Machine-learning estimates, not calculations

ML-predicted r2SCAN+rVV10 gives a LaMg3(100)/IrSi(011) junction a work of separation of 2.96 J/m².
ML-predicted r2SCAN+rVV10 gives a BaNb2O6(010)/Ca2Ta2O7(110) junction a work of separation of 1.13 J/m².
ML-predicted r2SCAN+rVV10 gives C2/c Ta6S(001) on R-3m PtCoO2(0001) a work of separation of 7.32 J/m².
ML-predicted r2SCAN+rVV10 gives a TiSi(210)/Pt2Ge(10-10) junction a work of separation of 3.27 J/m².
ML-predicted r2SCAN+rVV10 gives a Pd(111)/Nb3Sn(110) junction a work of separation of 5.41 J/m².
ML-predicted r2SCAN+rVV10 gives P63/mmc NiAs(10-11) on P4/mmm MnPt(101) a work of separation of 2.74 J/m².
ML-predicted r2SCAN+rVV10 predicts that rock salt-type KBr(110) covered by Rh(111) (remark: this method failed a lab check: a work of adhesion's change between two substrates) has a work of separation of 0.58 J/m².
ML-predicted r2SCAN+rVV10 gives P63/mmc Mo2GaC(0001) on P4/mmm NbRu(111) a work of separation of 5.17 J/m².
ML-predicted r2SCAN+rVV10 gives a ZrB2(10-11)/PdGe(011) junction a work of separation of 2.39 J/m².
ML-predicted r2SCAN+rVV10 gives an Au(110)/Ag(111) junction a work of separation of 2.26 J/m².
ML-predicted r2SCAN+rVV10 predicts that P212121 Rb2S5(001) on Pnma Ca3SiO(001) has a work of separation of 1.88 J/m².
ML-predicted r2SCAN+rVV10 predicts that P42/mnm CrO2(100) on Pm-3m NbO(100) has a work of separation of 3.71 J/m².
ML-predicted r2SCAN+rVV10 predicts that ilmenite-type ZnTiO3(10−14) covered by Hf(0001) (remark: this method failed a lab check: a work of adhesion's change between two substrates) has a work of separation of 2.86 J/m².
ML-predicted r2SCAN+rVV10 gives a TiH2(112)/Pd2Ge(11-21) junction a work of separation of 2.26 J/m².
ML-predicted r2SCAN+rVV10 predicts that a VIr3(110)/YTaO4(010) junction (remark: this method failed a lab check: work of separation) has a work of separation of 1.37 J/m².
ML-predicted r2SCAN+rVV10 predicts that I4/mmm ZrH2(112) on R-3c AlF3(01-12) (remark: this method failed a lab check: work of separation) has a work of separation of 0.96 J/m².